Machine-learning estimates, not calculations

## tetragonal CrO2(110) covered by CsCl-type VTc(100)
ML-r2SCAN+rVV10 results
work of separation: 4.76 J/m²